Surrogate-model predictions

| Crystal | Symmetry | System | Method | Remark | Result |
|---|---|---|---|---|---|
| zinc-blende gallium monophosphide | F-43m | Co–H complex (Co_i–H_i) | ML-HSE06 | - | pairing energy (Fermi level in the middle of the gap, positive = bound) 0.81 eV |
| wurtzite gallium mononitride | - | Sb–H complex (Sb_Ga–H_i) | ML-HSE06 | shallow levels aren't counted | (+1/+3) CTL above the VBM 1.58 eV |
| InGaZnO4 | P2/m | Li on Ga's site next to Mg on Ga's site, an ordered alloy | surrogate HSE06 | shallow levels aren't counted | (-3/-2) CTL above the VBM 1.75 eV |
| Si2N2O | Cmc21 | Cu on Si's site next to I on O's site | ML-estimated HSE06 | - | pairing energy (neutral pair from neutral constituents, positive = bound) 6.91 eV |
| monoclinic gallia | - | Cl–Li complex (ClO–LiGa) | ML-estimated HSE06 | - | pairing energy (Cl_O⁺¹ + Li_Ga⁻¹ → (Cl_O–Li_Ga)⁰, positive = bound) 1.39 eV |
| monoclinic zirconium oxide | P2_1/c | Sc–Cr complex (Sc_Zr–Cr_i) | estimated HSE06 | shallow levels aren't counted | (0/+1) CTL above the VBM 3 eV |
| rutile titanium(IV) oxide | - | Fe–Ni complex (Fe_i–Ni_i) | ML-estimated HSE06 | shallow levels aren't counted | (+2/+3) CTL above the VBM 1.88 eV |
| c-elemental silicon | - | C–Cl complex (C_i–Cl_i) | surrogate HSE06 | - | pairing energy (Fermi level at the conduction band minimum, positive = bound) 2.23 eV |
| 2H-MoS2 | P63/mmc | Ga on Mo's site next to a vacancy of S | ML-HSE06 | shallow levels aren't counted | (-1/0) CTL above the VBM 0.47 eV |
| rutile GeO2 | P42/mnm | C on O's site next to interstitial F | surrogate HSE06 | - | pairing energy (neutral pair from neutral constituents, positive = bound) 2.38 eV |
| yttrium(III) oxide | Ia-3 | migration of the S interstitial, bixbyite, q=-2 | ML-estimated r²SCAN | - | migration barrier 1.63 eV |
| HfZrO4 | Pc | La on Hf's site next to interstitial Mn, an ordered alloy | surrogate HSE06 | shallow levels aren't counted | (-2/-1) CTL above the VBM 4.65 eV |
| hafnium(IV) silicate | I4_1/amd | As–vacancy pair moving on the O sublattice, zircon-type, q=-1 | estimated r²SCAN | - | migration barrier 3.81 eV |
| zinc-blende SiGe | - | Ni–O complex (Ni_Si–O_i), ordered alloy | ML-predicted HSE06 | shallow levels aren't counted | (-1/0) CTL above the VBM 0.47 eV |
| 4H-carborundum | - | Be–Ru complex (BeSi–RuC) | ML-predicted HSE06 | - | pairing energy (Be_Si⁻¹ + Ru_C⁺² → (Be_Si–Ru_C)⁺¹, positive = bound) 3.82 eV |
| alpha-quartz silicon(IV) oxide | - | Ag–K complex (Ag_Si–K_i) | surrogate HSE06 | shallow levels aren't counted | (-2/-1) CTL above the VBM 4.02 eV |
| zinc-blende cadmium(II) telluride | - | W–Cu complex (W_Cd–Cu_i) | surrogate HSE06 | - | pairing energy (neutral pair from neutral constituents, positive = bound) 0.26 eV |
| C | Fd-3m | Sn on C's site next to interstitial Co | ML-HSE06 | - | pairing energy (Sn_C⁰ + Co_i⁻¹ → (Sn_C–Co_i)⁻¹, positive = bound) 1.23 eV |
| gallium(III) antimonide | F-43m | Hf–vacancy pair moving on the Ga sublattice, zinc-blende, q=+2 | ML-r²SCAN | - | migration barrier 1.82 eV |
| beta-Si3N4 | P63/m | Ba on Si's site next to Nb on Si's site | ML-predicted HSE06 | shallow levels aren't counted | (-2/-1) CTL below the CBM 1.47 eV |
| zirconium(IV) silicate | I4_1/amd | Al–Mo complex (AlSi–MoZr) | surrogate HSE06 | shallow levels aren't counted | (0/+1) CTL above the VBM 3.03 eV |
| alpha-aluminium oxide | - | Cl–Te complex (ClO–TeO) | ML-estimated HSE06 | - | pairing energy (Cl_O⁻¹ + Te_O⁰ → (Cl_O–Te_O)⁻¹, positive = bound) 0.97 eV |
| bixbyite indium sesquioxide | - | Ag–H complex (Ag_In–H_i) | surrogate HSE06 | shallow levels aren't counted | (-1/0) CTL above the VBM 1.05 eV |
| baddeleyite-type hafnium dioxide | - | W–Co complex (W_Hf–Co_i) | surrogate HSE06 | shallow levels aren't counted | (+1/+2) CTL above the VBM 3.21 eV |
| C-type scandium(III) oxide | - | P–Zr complex (PSc–ZrSc) | surrogate HSE06 | - | pairing energy (P_Sc⁺² + Zr_Sc⁺¹ → (P_Sc–Zr_Sc)⁺³, positive = bound) -0.06 eV |
| beryllium monoxide | P6_3mc | migration of the Ba interstitial, wurtzite, q=+2 | ML-predicted r²SCAN | - | migration barrier 1.85 eV |
| ZnSe | F-43m | Co migration by the interstitial mechanism, zinc-blende, charge -1 | ML-estimated r²SCAN | - | migration barrier 0.61 eV |
| BAs | F-43m | Hf migration by the vacancy mechanism, zinc-blende, on B's site, paired with a vacancy of B, charge -1 | ML-predicted HSE06 | - | migration barrier 3.84 eV |
| zinc monoxide | P6_3mc | migration of the Ar interstitial, wurtzite, q=0 | ML-predicted r²SCAN | - | migration barrier 0.68 eV |
| yttrium(III) fluoride | Pnma | migration of the Sn interstitial, orthorhombic, q=+2 | ML-estimated r²SCAN | - | migration barrier 1.45 eV |
| periclase (magnesium monoxide) | - | B–Zr complex (BMg–ZrMg) | ML-estimated HSE06 | shallow levels aren't counted | (0/+1) CTL above the VBM 5.61 eV |
| zinc-blende GaAs | F-43m | interstitial Cr next to interstitial K | ML-estimated HSE06 | - | pairing energy (Cr_i⁰ + K_i⁺¹ → (Cr_i–K_i)⁺¹, positive = bound) 0.26 eV |